Values estimated by a neural network for possibly hypothetical materials (not calculations)

Rb3MnF7 (P4/mbm)
functional: ML-r2SCAN+U
electron effective mass m*: 13.8 m₀

MgRuF6 (R-3)
functional: ML-DFT-r2SCAN
electron effective mass m*: 24.4 m₀